La4Cu4O4AsS3 (P4mm)
functional: ML-r2SCAN
speed of sound (transverse waves): 2.6 km s⁻¹